Neural-network predictions for known or invented materials.

Within ML-hybrid DFT (HSE06), Co2MnSe4 (C2/m, #12) is found to have a predicted band gap of 0.03 eV.
Within ML-hybrid DFT (HSE06), K5Zn2Ni3B5O15 (Pmm2) is found to have a predicted band gap of 4.07 eV.
Ra2AuO2F (R-3m) was studied in ML-hybrid DFT (HSE06), where its predicted band gap equals 3.58 eV.
CsBaVSe4 (P2_1/m, #11) was studied in ML-G0W0 with spin-orbit coupling, where its predicted band gap equals 2.51 eV.